1. (101̄0)-oriented trigonal LiGaSi₅As₆ surface (P31m, #157), from the bulk band edges: ML-r2SCAN+rVV10 ionization potential 4.9 eV